{"compound": "C2/m MgV2O6(201) on F-43m SiGe(110)", "method": "ML-r2SCAN+rVV10 with HSE06 band edges", "valence band offset of MgV2O6 with respect to SiGe [eV]": -3.3}
{"compound": "YAlO3/LaGaO3 on AgSbO3(001)", "method": "an ML model of a dielectric-dependent hybrid with spin–orbit coupling", "remark": "this method failed a lab check", "conduction band offset of LaGaO3 with respect to YAlO3 [eV]": -1.2}
{"compound": "amorphous Co73Fe13Ta14", "method": "ML-r2SCAN meta-GGA", "remark": "a learned potential made the glass", "energy of formation ΔE_f [eV/atom]": 0.1}
{"compound": "monoclinic MnPS3 (001) covered by rhombohedral Bi2Se3 (0001)", "method": "ML-r2SCAN+rVV10 with HSE06 band edges", "valence band offset of Bi2Se3 with respect to MnPS3 [eV]": 0.9}
{"compound": "In0.25Ga0.75As0.125Sb0.875/AlAs0.625Sb0.375 heterostructure, coherently strained to (110)-oriented GaSb", "method": "ML-HSE06 with spin–orbit coupling", "remark": "this method failed a lab check", "valence band offset of In0.25Ga0.75As0.125Sb0.875 with respect to AlAs0.625Sb0.375 [eV]": 0.6}
{"compound": "BaMg2Sb2", "space_group": "P-3m1", "system": "Te_Sb", "method": "ML-r2SCAN+rVV10 with HSE06 band edges", "remark": "further charges may be stable", "trap level E_t − E_v (+1/0) [eV]": 1.3}
{"compound": "Pm-3m YPt3(110) on F-43m CuI(110)", "method": "ML-r2SCAN+rVV10 with HSE06 band edges", "remark": "this method failed a lab check", "n-type SBH [eV]": 1.7}
{"compound": "Sc4Cd3N8", "space_group": "I-42m", "system": "(101) surface", "method": "ML-r2SCAN meta-GGA", "DFT-r2SCAN adsorption energy of atomic fluorine [eV]": -1.5}
{"compound": "GaAs0.875P0.125/ZnSe on GaAs0.875P0.125(001)", "method": "ML-HSE06 with spin–orbit coupling", "remark": "this method failed a lab check", "conduction band offset of ZnSe with respect to GaAs0.875P0.125 [eV]": 0.0}
{"compound": "SrBeP2O7", "space_group": "P-1", "system": "Sr_i", "method": "ML-r2SCAN with HSE06 band edges", "remark": "further charges may be stable", "trap level E_t − E_v (+1/0) [eV]": 5.8}
{"compound": "Zr", "space_group": "Fm-3m", "system": "dilute Zn solute", "method": "ML-r2SCAN meta-GGA", "dissolution energy from the elemental solute [eV]": -0.2}
{"compound": "(SiO2)0.552(TiO2)0.299(Ta2O5)0.149 glass", "method": "ML-r2SCAN+rVV10", "remark": "a learned potential made the glass", "mass density ρ_m [g cm⁻³]": 4.0}
{"compound": "cubic Mg3P2", "system": "Tc_P", "method": "ML-HSE06 hybrid DFT", "remark": "further charges may be stable", "trap level E_t − E_v (0/-1) [eV]": 1.6}
{"compound": "Mn", "space_group": "Im-3m", "system": "dilute-limit As incorporation", "method": "ML-r2SCAN meta-GGA", "dissolution energy from the elemental solute [eV]": -0.4}
{"compound": "Ra2Lu2NbInO9", "space_group": "P1", "method": "ML-DFT (PBEsol)", "formation energy from the elements [eV/atom]": -2.9}
{"compound": "Nb2Se4S13 (10-1)", "space_group": "P-1", "system": "from the bulk band edges", "method": "ML-HSE06 hybrid DFT", "ionization energy [eV]": 5.7}